Estimates for ideal, clean interfaces

Crystal & Functional & Remark & Interfacial work of separation [J m-2] \\
\hline
Ga(010) on Ta2O5(110) (B-type pentoxide structure) & estimated r²SCAN+rVV10 & this method failed a lab check: a work of adhesion's change between two substrates & 0.91 \\
Pt(110) grown on GaF3(01-12) & estimated r²SCAN+rVV10 & this method failed a lab check: work of separation & 0.65 \\
Al(111) grown on LaN(100) & estimated r²SCAN+rVV10 & this method failed a lab check: work of separation & 1.44 \\
MgTa2O6(100) grown on Ca3SnO(100) & estimated r²SCAN+rVV10 & - & 1.05 \\
AcH2(110) grown on Mo3Ge(110) & estimated r²SCAN+rVV10 & - & 2.57 \\
Ni3N(0001) grown on Zr5Si3(0001) & estimated r²SCAN+rVV10 & - & 4.37 \\
Rh2P(111) grown on As2Te3(100) & estimated r²SCAN+rVV10 & this method failed a lab check: work of separation & 1.01 \\
HfW2(100) grown on GeAsSe(001) & estimated r²SCAN+rVV10 & this method failed a lab check: work of separation & 3.1 \\
YNi2(100) grown on Tl(0001) & estimated r²SCAN+rVV10 & - & 1.91 \\
Sb(0001) grown on V2B3(111) & estimated r²SCAN+rVV10 & - & 1.13 \\
Pnma Ir3Si4(100) on P21/m HfSe3(101) & estimated r²SCAN+rVV10 & this method failed a lab check: work of separation & 1.4 \\
Pd(111)/V-ended V3Si(111) & estimated r²SCAN+rVV10 & this method has passed no lab check, and failed one on pairs that react & 4.61 \\